Source of all values: a machine-learned model estimating the named method's output, not calculations or measurements. Some random noise has been added.

For substitutional Te at the boundary between Ge (100) and a film of Sn (remark: an idealized interface), the ML-estimated DFT (r2SCAN) segregation energy (final minus initial energy as the dopant leaves the semiconductor interior for the best interface site) is -2.05 eV.
Within ML-estimated hybrid DFT (HSE06), the sequential binding energy (energy with which the preformed neutral cluster holds one further neutral interstitial) for a single As2V defect in diamond cubic Si (Fd$\bar{3}$m, #227) after capturing one Hf atom in an interstitial position comes to 2.7 eV.
ML-estimated DFT (r2SCAN) predicts the relaxed interfacial work of separation for Al (001) in contact with C40-structured TaSi₂ (112̄1) across an interface containing 10.4 atoms/nm² of H (remark: not checked against measurements) to be about 1.09 J/m².
The predicted pair binding energy (isolated defects minus complex) for neutral defects for a Ni–Ru defect pair (Ni_{Si}–Ru_{Si}) in diamond cubic Si (Fd-3m), using ML-estimated hybrid DFT (HSE06), is 0.5 eV.
Density functional theory with ML-estimated hybrid DFT (HSE06) puts the E_b for neutral defects (isolated defects minus complex) for Co on La's site next to Co on La's site in rhombohedral LaAlO3 (R-3c) at 0.11 eV.
Turning to the Nb (110)-on-rock salt-structured NaCl (110) interface carrying F at a coverage of 0.47 ML (remark: this method failed a lab check: a work of adhesion's change between two substrates), the ML-estimated r²SCAN+rVV10 interfacial work of separation amounts to 0.72 J/m².
With the ML-estimated hybrid DFT (HSE06) functional, the sequential binding energy (energy with which the preformed neutral cluster holds one further neutral interstitial) for the complex formed when the Zn_i defect joins a single Ga2V defect in diamond-cubic germanium works out to 3.8 eV.
